Surrogate-model predictions

{"formula": "Ac (111) on top of TiSi₂ (021) (Cmcm)", "xc": "ML-r2SCAN+rVV10", "ideal work of separation [J/m²]": 2.6}
{"formula": "Fm-3m Ba2MgWO6(111) on P2/c YTaO4(001)", "xc": "ML-r2SCAN+rVV10", "ideal work of separation [J/m²]": 1.3}
{"formula": "PdCoO₂ (01-15) on top of Pt₃Ge (101)", "xc": "ML-r2SCAN+rVV10", "ideal work of separation [J/m²]": 2.6}
{"formula": "HfRu (111) on top of Ni₂Ge (100)", "xc": "ML-r2SCAN+rVV10", "ideal work of separation [J/m²]": 4.2}